Rough figures, taken from calculations and perturbed at random

Formula & Symmetry & System & Method & Remark & Result \\
\hline
3C-SiC & F$\bar{4}$3m & complex formed by B replacing C and an interstitial H atom (B$_{\mathrm{C}}$–H$_{\mathrm{i}}$) & approximate hybrid DFT (HSE06) & - & binding energy of the complex for Fermi level at the conduction band minimum (energy cost of separating the pair) 0.76 eV \\
baddeleyite-type HfO$_{2}$ & - & complex formed by Ti replacing Hf and an interstitial N atom (Ti$_{\mathrm{Hf}}$–N$_{\mathrm{i}}$) & approximate hybrid DFT (HSE06) & Ti_Hf–N_i(+5) may not be converged; Ti_Hf–N_i can rearrange into a lower defect; N_i can rearrange into a lower defect & binding energy of the complex for (Ti$_{\mathrm{Hf}}$–N$_{\mathrm{i}}$)$^{•••••}$ formed from Ti$_{\mathrm{Hf}}^{•}$ + N$_{\mathrm{i}}^{•••}$ + h⁺ (energy cost of separating the pair) 0.95 eV \\
HfZrO4 & Pc & Al on Zr's site next to Ti on Hf's site, an ordered alloy & approximate hybrid DFT (HSE06) & the host may rearrange around Al_Zr–Ti_Hf(+1) & binding energy of the complex for (Al$_{\mathrm{Zr}}$–Ti$_{\mathrm{Hf}}$)$^{•}$ formed from Al$_{\mathrm{Zr}}^{×}$ + Ti$_{\mathrm{Hf}}^{•}$ (energy cost of separating the pair) 0.57 eV \\
α-Al$_{2}$O$_{3}$ & - & aluminum–oxygen divacancy (Vac$_{\mathrm{Al}}$–Vac$_{\mathrm{O}}$) & approximate hybrid DFT (HSE06) & the host may rearrange around v_Al–v_O(-3); v_Al can rearrange into a lower defect & binding energy of the complex for (Vac$_{\mathrm{Al}}$–Vac$_{\mathrm{O}}$)′′′ formed from Vac$_{\mathrm{Al}}$′′′ + Vac$_{\mathrm{O}}^{×}$ (energy cost of separating the pair) 0.51 eV \\
hexagonal GaN & - & complex formed by Al replacing Ga and a N vacancy defect (Al$_{\mathrm{Ga}}$–Vac$_{\mathrm{N}}$) & approximate hybrid DFT (HSE06) & - & binding energy of the complex for Fermi level at the valence band maximum (energy cost of separating the pair) 0.12 eV \\